an ML model of the study of a defect (r2SCAN, against HSE06's band edges) predicts that a H_i center in barium oxide (space group P63/mmc) (remark: further charges may be stable) has a defect formation energy at mid-gap under the most favorable growth conditions of 0.68 eV. an ML model of the study of a defect (r2SCAN, against HSE06's band edges) predicts that a Zr_Lu center in lutetium niobate (space group C2/c) (remark: further charges may be stable) has a defect formation energy at mid-gap under the most favorable growth conditions of -1.22 eV.